Surrogate-model predictions

When P6_3/mmc Hf3Al3C5 (0001) on a Pm-3m BaNbO3 (111) substrate is calculated with estimated r2SCAN+rVV10, the separation work is 2.6 J/m2. When Cmcm SrSn (010) on a Pm-3m YbIn (111) substrate is calculated with estimated r2SCAN+rVV10, the separation work is 1.24 J/m2. When Fm-3m CaS(100) on I4/mmm Ba2ZnN2(101) is calculated with estimated r2SCAN+rVV10, the separation work is 0.49 J/m2. When P6_3/mmc Ta2AlC (0001) on a P6_3/m Ba4Ta2O9 (0001) substrate is calculated with estimated r2SCAN+rVV10 (remark: this method failed a lab check: work of separation), the separation work is 0.67 J/m2. When P6/mmm SrAg5 (11-21) on a Fm-3m platinum (111) substrate is calculated with estimated r2SCAN+rVV10, the separation work is 2.99 J/m2. When Pm-3m YbIn(110) on Fd-3m Si(100) is calculated with estimated r2SCAN+rVV10 (remark: this method failed a lab check: work of separation), the separation work is 2.07 J/m2. When Pnma ZrPtGe (001) on a P4/mmm platinum manganese (001) substrate is calculated with estimated r2SCAN+rVV10, the separation work is 3.91 J/m2. When P-42_1c Pd4Se (100) on a Pm-3m NdCd (100) substrate is calculated with estimated r2SCAN+rVV10, the separation work is 4.47 J/m2. When Pnma titanium monoboride (101) on a Fd-3m PrMg2 (111) substrate is calculated with estimated r2SCAN+rVV10, the separation work is 2.85 J/m2. When Im-3m vanadium (100) on a Pm-3m AuZn (100) substrate is calculated with estimated r2SCAN+rVV10, the separation work is 3.52 J/m2. We ran estimated r2SCAN+rVV10 on R-3m LaCuO2(01-12) on P21/c ZrO2(111) and found that its separation work is 1.37 J/m2. We ran estimated r2SCAN+rVV10 on Pm-3m cobalt aluminide (110) on a Fm-3m potassium iodide (110) substrate (remark: this method failed a lab check: work of separation) and found that its separation work is 0.42 J/m2. When a gold (001) coating on Zr-terminated zirconium tin carbide (0001) is calculated with estimated r2SCAN+rVV10 (remark: this method has passed no lab check, and failed one on pairs that react), the ideal work of separation (W_sep) is 4.18 J/m2. When F-43m AlP(110) on Fdd2 PdF4(100) is calculated with estimated r2SCAN+rVV10, the separation work is 4.08 J/m2. When Im-3m tantalum (110) on a Fm-3m tantalum carbide (100) substrate is calculated with estimated r2SCAN+rVV10, the separation work is 4.22 J/m2. When Fm-3m iridium (110) on a Pnma zirconium monogermanide (001) substrate is calculated with estimated r2SCAN+rVV10, the separation work is 4.54 J/m2.